Predictions of a model fitted to DFT for possibly hypothetical materials.

Crystal; Symmetry; Functional; gap to the next-higher conduction band [eV]
monoclinic C15H13ClN2O; No. 4; ML-r²SCAN+rVV10; 0.00
trigonal Ba3Ge6O9N4; No. 143; ML-r²SCAN; 1.57
monoclinic V4Sn5P2O25; No. 12; ML-r²SCAN; 0.04
tetragonal YbBi2O4Cl; No. 123; ML-r²SCAN; 1.28